Estimates for ideal, clean interfaces

[ML-r²SCAN+rVV10] WC(10-11)/TiAl3(101): ideal work of separation (W_sep) = 3.72 J/m²
[ML-r²SCAN+rVV10] C2/m Ni3Sn4(001) on F-43m CdS(110) (remark: this method failed a lab check: work of separation): ideal work of separation (W_sep) = 0.95 J/m²
[ML-r²SCAN+rVV10] V2GaC(0001)/Ti2C(100): ideal work of separation (W_sep) = 4.07 J/m²
[ML-r²SCAN+rVV10] P4132 Mo3Al2C(110) on I4/mmm CaO2(001) (remark: this method failed a lab check: work of separation): ideal work of separation (W_sep) = 6.36 J/m²
[ML-r²SCAN+rVV10] Ag(111)/BaAl2O4(10-10) (remark: this method failed a lab check: work of separation): ideal work of separation (W_sep) = 0.93 J/m²
[ML-r²SCAN+rVV10] SmRh(110)/CrO2(100): ideal work of separation (W_sep) = 3.1 J/m²
[ML-r²SCAN+rVV10] LaSn3(110)/NdOCl(001) (remark: this method failed a lab check: work of separation): ideal work of separation (W_sep) = 0.46 J/m²
[ML-r²SCAN+rVV10] Ti2AlN(0001)/Ga2Te5(100) (remark: this method failed a lab check: work of separation): ideal work of separation (W_sep) = 2.81 J/m²
[ML-r²SCAN+rVV10] CrSb(0001)/TmTl(110): ideal work of separation (W_sep) = 1.96 J/m²
[ML-r²SCAN+rVV10] Ir4Si5(001)/SrO(100) (remark: this method failed a lab check: work of separation): ideal work of separation (W_sep) = 1.76 J/m²
[ML-r²SCAN+rVV10] I-4 ZnAl2Te4(100) on Ibam SiSe2(010): ideal work of separation (W_sep) = 0.17 J/m²
[ML-r²SCAN+rVV10] V(110)/LiGa(110): ideal work of separation (W_sep) = 3.31 J/m²
[ML-r²SCAN+rVV10] I41/amd YSi2(001) on I4/mmm La2O2Te(101) (remark: this method failed a lab check: work of separation): ideal work of separation (W_sep) = 0.69 J/m²
[ML-r²SCAN+rVV10] YB2(10-10)/ZrTe2(0001): ideal work of separation (W_sep) = 1.72 J/m²
[ML-r²SCAN+rVV10] Pna21 CdP2(100) on Pnma GdAlO3(100): ideal work of separation (W_sep) = 0.92 J/m²
[ML-r²SCAN+rVV10] ZnIn2Te4(100)/YNiBi(100): ideal work of separation (W_sep) = 1.18 J/m²
[ML-r²SCAN+rVV10] YZn(110)/Li2CN2(101) (remark: this method failed a lab check: work of separation): ideal work of separation (W_sep) = 0.83 J/m²
[ML-r²SCAN+rVV10] MgPd(100)/Rh(111): ideal work of separation (W_sep) = 3.45 J/m²
[ML-r²SCAN+rVV10] interface between Au(111) and C(110) (diamond structure) (remark: this method failed its lab check): separation work = 2.02 J/m²
[ML-r²SCAN+rVV10] orthorhombic CaSnO3(100)/CdZnTe2(100) [zincblende (110)]: ideal work of separation (W_sep) = 0.51 J/m²
[ML-r²SCAN+rVV10] TmTl(100)/TbMg(100): ideal work of separation (W_sep) = 3.13 J/m²
[ML-r²SCAN+rVV10] TeO2(101)/GaAsO4(0001): ideal work of separation (W_sep) = 1.33 J/m²
[ML-r²SCAN+rVV10] Cmcm ScSi(010) on C2/m Nb2Se(100): ideal work of separation (W_sep) = 1.84 J/m²
[ML-r²SCAN+rVV10] Ag3PO4(110)/MgAl2O4(110): ideal work of separation (W_sep) = 1.22 J/m²
[ML-r²SCAN+rVV10] Pm-3m MgAu(111) on P-3m1 Ni2In3(0001): ideal work of separation (W_sep) = 2.56 J/m²
[ML-r²SCAN+rVV10] interface between RuAl(110) and TiB(101) (FeB structure) (remark: this method has passed no lab check, and failed one on pairs that react): separation work = 4.02 J/m²
[ML-r²SCAN+rVV10] Im-3m Ta(110) on P21/c HfO2(11-1) (remark: this method failed a lab check: work of separation): ideal work of separation (W_sep) = 2.09 J/m²
[ML-r²SCAN+rVV10] Er(0001)/K2PtS2(001) (remark: this method failed a lab check: work of separation): ideal work of separation (W_sep) = 0.63 J/m²
[ML-r²SCAN+rVV10] Re(10-10)/BaCO3(100) (remark: this method failed a lab check: work of separation): ideal work of separation (W_sep) = 1.08 J/m²
[ML-r²SCAN+rVV10] Cd(0001)/YB6(111): ideal work of separation (W_sep) = 0.92 J/m²
[ML-r²SCAN+rVV10] Ta5Si3(101)/Pt3Si(11-1): ideal work of separation (W_sep) = 4.54 J/m²
[ML-r²SCAN+rVV10] YbSi2(10-11)/Mg2NF(101) (remark: this method failed a lab check: work of separation): ideal work of separation (W_sep) = 1.17 J/m²